Surrogate-model predictions for real and hypothetical materials (not first-principles results).

crystal; space group; functional; vib. free energy (200 K) [meV per atom]
orthorhombic intermetallic Be7Fe7Os2; Pbam; ML-DFT-r2SCAN; 50.4